# Predictions of a model fitted to DFT (not first-principles results)

Within ML-r2SCAN+rVV10, GePS in Pnna (T/K = 300) is found to have a median heat-carrier speed of 2.51 km/s.
Within ML-r2SCAN + spin-orbit coupling, Sr2Pt3O8 in C2/m is found to have a VB spin-splitting coefficient α of 0.0000 eV Å.